These calculated values have been blurred a little, so none is exact

Formula  Symmetry  System  Functional  Remark  Result
zinc-blende ZnS  -  vacancy-mediated Li_Zn (V_Zn partner) in the -3 charge state  approximate r2SCAN  The guest and the vacancy have formal charges of one sign, so they may repel, and be kept together only by the definition  migration energy (in all three dimensions) 0.66 eV
crystalline InGaZnO4, with Ga and Zn ordered in rows  -  As interstitial in charge state +3  approximate r2SCAN  -  long-range migration barrier (along [0 1 0]) 1.53 eV
hexagonal La2O3  -  Ni_i with charge +2, unpaired electrons: 2  approximate r2SCAN  The lowest form's or the saddle's largest moves, in the smaller cell and then in HSE06, add up to over 0.8 Å, so HSE06's value is less sure  hopping barrier for long-range diffusion (within the (0 0 1) plane) 0.92 eV
ZrN  Fm-3m  Cu_Zr + V_Zr complex, rock-salt  approximate r2SCAN  -  hopping barrier for long-range diffusion (in all three dimensions) 3.15 eV
quartz-type GeO2  -  Cr in interstitial configuration carrying total charge +2, unpaired electrons: 4  approximate r2SCAN  -  migration enthalpy (along [0 0 1]) 0.94 eV
WS2  P63/mmc  +2 state of interstitially diffusing Si, bulk 2H  approximate r2SCAN  r2SCAN's barrier changed by -0.11 eV from the smaller supercell to the larger, so it may not be converged in the cell's size  migration barrier (within the (0 0 1) plane) 0.86 eV
Ge  -  Sn(Ge) diffusing via V(Ge), q = -1, diamond-cubic, unpaired electrons: 1  approximate r2SCAN  At the lowest form or the saddle a carrier is only weakly bound, and spreads over much of the supercell; The program warned of excitonic_instability at the lowest form or on the highest hop, so an electronic state may not be the lowest  rate-limiting migration barrier (in all three dimensions) 1 eV
SnO2  P42/mnm  P on interstitial sites, q = +5, rutile  approximate r2SCAN  r2SCAN's barrier changed by +0.60 eV from the smaller supercell to the larger, so it may not be converged in the cell's size  diffusion barrier (along [0 0 1]) 1.83 eV